Estimates from a network trained on simulations for known or invented materials (not simulated directly)

With ML-r2SCAN+rVV10, we obtain for C18H10Ca2ScO14 in P-1 a C44 of 16 GPa.

With ML-DFT (r2SCAN), we obtain for Rh₄Bi₃ScS₁₂ in Ibam, orthorhombic a C44 of 36 GPa.

With ML-DFT (r2SCAN), we obtain for MnP₂PtN in P4/mmm, tetragonal a C44 of 60 GPa.

Calculations on AgPd₂Ba₄ in Cm, monoclinic with ML-DFT (r2SCAN) yield a C44 of 11 GPa.

Calculations on Rh₂NiSc₄ in Pmmm, orthorhombic with ML-DFT (r2SCAN) yield a C44 of 44 GPa.

Calculations on ZnSmKTe₃ in Cmcm, orthorhombic with ML-r2SCAN+rVV10 yield a C44 of 2 GPa.

Calculations on La3YMg in C2/m with ML-DFT (r2SCAN) yield a C44 of 23 GPa.

With ML-DFT (r2SCAN), we obtain for Ru₆Li₆C in Fd3̄m, cubic a C44 of 52 GPa.

Calculations on AlRu₃Sr₄O₁₂ in Im3̄m, cubic with ML-r2SCAN+U yield a C44 of 100 GPa.

Calculations on Ga₃AlMg₂ in Pmm2, orthorhombic with ML-DFT (r2SCAN) yield a C44 of 16 GPa.

With ML-DFT (r2SCAN), we obtain for SbSiTe4 in C2/m a C44 of 14 GPa.

Calculations on Ga₂Mg₃Ca₂ in C2/m, monoclinic with ML-DFT (r2SCAN) yield a C44 of 36 GPa.

Calculations on Zr4Nb9Ga2Ni9 in P63 with ML-DFT (r2SCAN) yield a C44 of 62 GPa.

With ML-DFT (r2SCAN), we obtain for Co₆Tm₈Y₄P₁₅ in P4/mmm, tetragonal a C44 of 73 GPa.

Calculations on Al₂Ir₂Cd₂VTa in P4̄m2, tetragonal with ML-DFT (r2SCAN) yield a C44 of 92 GPa.

Calculations on Nb2O5 in P1 with ML-DFT (r2SCAN) yield a C44 of 60 GPa.